| Crystal | Space group | Functional | Result |
|---|---|---|---|
| Sc7CaFe24O48 | P1 | ML-r²SCAN | volume magnetization μ0M 0.28 T |
| Al2CuAsCl6 | C2 | ML-r2SCAN+rVV10 shifted to the HSE06 gap | direct optical absorption coefficient α at λ = 589 nm 0 per μm |
| BiYO3 | Ibca | ML-r²SCAN | stiffness coefficient c12 70 GPa |
| TiPd4In3 | P4/mmm | ML-r²SCAN | DOS at the Fermi level 0.47 per eV per atom |